Estimates, from a fitted model

Each compound, then its ML-estimated static dielectric constant
Be$_{0.4}$Mg$_{0.6}$O: 9.2
Cu$_{3}$GdH$_{6}$Br$_{3}$O$_{6}$: 7.4
LiEuPdO3: 14.5
Ca$_{0.2}$Ba$_{0.8}$MnO$_{3}$: 28.8
NbCeS$_{4}$ (I4$_{1}$/amd): 17.7
Sr3NdTa3O12: 28.1
PbZr$_{0.1}$Ti$_{0.9}$O$_{3}$: 117
TmNdSe$_{3}$: 19.1
LuH$_{2}$TeNO$_{7}$: 8.5
SnY$_{2}$Br$_{6}$: 12.2
MnNi3O6: 12.4
Ba2Ce0.018DyTa0.1Nb0.9O6.04: 40.3
Li$_{12}$SrKAs$_{7}$O$_{25}$: 7.1
AlSe: 8.4
TiNi$_{2}$O$_{4}$: 11.2
CuSr$_{2}$Si$_{2}$O$_{7}$: 7.9
Nb$_{3}$NdSr$_{3}$O$_{12}$: 35.0
CaYB$_{5}$O$_{10}$: 8.3
Sr5V2Ta2O15: 19.3
SmScSe3: 21.4
YHAs$_{4}$O$_{12}$: 8.3
CoBO$_{3}$: 8.4
Pb0.75Cu0.25O1.968 (P42/mnm): 20.6
Li9Nb3Mo2O16: 17.4